Q: What does ML-r2SCAN+rVV10 give for tetragonal TaAuAg2S4 [P-42_1m, No. 113]?
A: The bulk modulus is 29.5 GPa.

Task: estimate the ML-r2SCAN result for Sr2AgMoO6 [C2/m].
Answer: bulk modulus 111 GPa

Q: What does ML-r2SCAN give for SmCuSn [P63/mmc]?
A: The bulk modulus is 80 GPa.

Task: estimate the ML-r2SCAN result for Fe9Co6SiW2 [Imma].
Answer: bulk modulus 204 GPa